Properties predicted by machine learning for possibly hypothetical materials.

Y$_{3}$Zr$_{3}$Zn$_{2}$Si$_{4}$Ni$_{3}$ [P3] by ML-r²SCAN (remark: probably metallic, and in good metals electrons carry most of the heat) -> minimum lattice thermal conductivity 1.00 W/(m K)
Ag-Au-Zn compound Ag$_{9}$Au$_{2}$Zn [P4/mmm] by ML-r²SCAN (remark: probably metallic, and in good metals electrons carry most of the heat) -> minimum lattice thermal conductivity 0.562 W/(m K)
La6Mg3Ga7Ag8 [Pmmn] by ML-r²SCAN (remark: probably metallic, and in good metals electrons carry most of the heat) -> minimum lattice thermal conductivity 0.567 W/(m K)
strontium silver zinc silicide (SrAgZnSi$_{2}$) [I-4m2] by ML-r²SCAN (remark: probably metallic, and in good metals electrons carry most of the heat) -> minimum lattice thermal conductivity 0.88 W/(m K)